Machine-learning estimates, not calculations

Task: estimate the ML-predicted r2SCAN+rVV10 result for V3B2(201)/Co2MnGe(110).
Answer: work of separation 5.23 J/m²

Task: estimate the ML-predicted r2SCAN+rVV10 result for ScGe(010)/Ba3As2O8(01-12) (remark: this method failed a lab check: work of separation).
Answer: work of separation 1.03 J/m²

Q: What does ML-predicted r2SCAN+rVV10 give for Bi2Te3(0001)/InGaZnO4(11-20)?
A: The work of separation is 0.43 J/m².

Q: What does ML-predicted r2SCAN+rVV10 give for Pd3Sn(111)/NaNO3(0001) (remark: this method failed a lab check: work of separation)?
A: The work of separation is 0.44 J/m².

Task: estimate the ML-predicted r2SCAN+rVV10 result for Cmcm ZrGe2(010) on P4/nmm CaHCl(001) (remark: this method failed a lab check: work of separation).
Answer: work of separation 0.74 J/m²

Task: estimate the ML-predicted r2SCAN+rVV10 result for Ia-3 Tm2O3(110) on Fm-3m HfO2(110).
Answer: work of separation 3.12 J/m²

Task: estimate the ML-predicted r2SCAN+rVV10 result for TaTe2(20-1)/Co2MnSn(111).
Answer: work of separation 1.82 J/m²

Task: estimate the ML-predicted r2SCAN+rVV10 result for Pbam Bi2Al4O9(100) on R3m BaTiO3(11-20).
Answer: work of separation 1.07 J/m²

Task: estimate the ML-predicted r2SCAN+rVV10 result for ZrSi2(021)/Cr5B3(101).
Answer: work of separation 4.22 J/m²

Q: What does ML-predicted r2SCAN+rVV10 give for the Os(0001)/rock salt-type TaC(110) interface (remark: this method has passed no lab check, and failed one on pairs that react)?
A: The work of separation is 5.16 J/m².

Q: What does ML-predicted r2SCAN+rVV10 give for VP(10-10)/TiAl3(001)?
A: The work of separation is 3.22 J/m².

Q: What does ML-predicted r2SCAN+rVV10 give for AlB2(10-12)/Mo3B2(100)?
A: The work of separation is 4.62 J/m².

Task: estimate the ML-predicted r2SCAN+rVV10 result for In(101)/Ni3C(10-14).
Answer: work of separation 3.19 J/m²

Q: What does ML-predicted r2SCAN+rVV10 give for VP(10-10)/Hf2N2S(01-11) (remark: this method failed a lab check: work of separation)?
A: The work of separation is 0.86 J/m².

Q: What does ML-predicted r2SCAN+rVV10 give for LaOS(201)/Ba2ZnN2(001)?
A: The work of separation is 1.14 J/m².

Q: What does ML-predicted r2SCAN+rVV10 give for Fm-3m Rh2P(100) on Fd-3m La2Sn2O7(100) (remark: this method failed a lab check: work of separation)?
A: The work of separation is 1.22 J/m².